Provenance: each value below was estimated by a machine-learned model emulating the named method, and none was calculated or measured. Some random noise has been added.

The ML-estimated HSE06 result for the binding energy (energy released when two neutral defects form a neutral pair) of the nearest-neighbour configuration of a single Fe interstitial and one Cu atom in an interstitial position in WSe2 (P63/mmc) is 0.5 eV.
Method: ML-estimated HSE06; property: binding energy (energy released when two neutral defects form a neutral pair); structure: the nearest-neighbour pair of C substituting for O and one F atom in place of a host O atom in CeO2 (Fm-3m); value: 1.51 eV.
We consider a complex of Au at a site normally held by In and Li on the In sublattice at nearest-neighbour separation in In2O3, for which the ML-estimated HSE06 defect-pair binding energy (all species neutral, positive for attraction) is 1.90 eV.
At the ML-estimated HSE06 level, the neutral-pair binding energy for Ag at a site normally held by Mo and a vacancy left by a missing Mo atom on neighbouring sites in MoS2 (P63/mmc) is 1.0 eV.
The table lists the ML-estimated HSE06 neutral binding energy (referenced to the two isolated neutral defects, positive if pairing is favoured) for the nearest-neighbour pair of Ru substituting for Mo and one Ni atom in an interstitial position in bulk 2H-MoS2 as about 0.8 eV.
This section concerns the Mg_Ti substitutional defect adjacent to F at a site normally held by O in rutile TiO2, whose pair binding energy (neutral charge states, negative if unbound) in ML-estimated HSE06 is 4.5 eV.
Within the ML-estimated HSE06 approximation, the neutral binding energy (referenced to the two isolated neutral defects, positive if pairing is favoured) for an extra vanadium atom between lattice sites next to one Zn atom in an interstitial position in fluorite CeO2 takes the value about 1.3 eV.
For the neutral binding energy (referenced to the two isolated neutral defects, positive if pairing is favoured) for a single Nb atom replacing B in the first coordination shell of O occupying one N site in cubic BN, the ML-estimated HSE06 value is 1.2 eV.
Q: What is the ML-estimated HSE06 binding energy (separated minus paired, all defects neutral) for wurtzite GaN containing Si occupying one Ga site and S at an interstitial site as nearest neighbours? A: 2.4 eV.
Note that the ML-estimated HSE06 neutral binding energy (referenced to the two isolated neutral defects, positive if pairing is favoured) for the 1NN complex of substitutional P on the O site with P substituting for In in bixbyite In2O3 is about 2.01 eV.
Note on Na at a site normally held by Sn in the first coordination shell of Cl substituting for O in rutile SnO2 (remark: all defects neutral): binding energy with ML-estimated HSE06 is about 3.9 eV.
The predicted pairwise binding energy for a single vanadium interstitial and an extra Zr atom between lattice sites side by side in bixbyite Y2O3 (remark: all defects neutral), using ML-estimated HSE06, is 1.2 eV.
Within ML-estimated HSE06, the defect binding energy (pair and separate parts all uncharged, positive means bound) for an interstitial vanadium atom directly beside one B atom in place of a host Zr atom in ZrSiO4 comes to about 7.67 eV.
The predicted pair binding energy (energy of the isolated neutral defects minus that of the neutral pair) for one C atom in an interstitial position and the Cl_Se substitutional defect side by side in ZnSe, using ML-estimated HSE06, is about 1.9 eV.
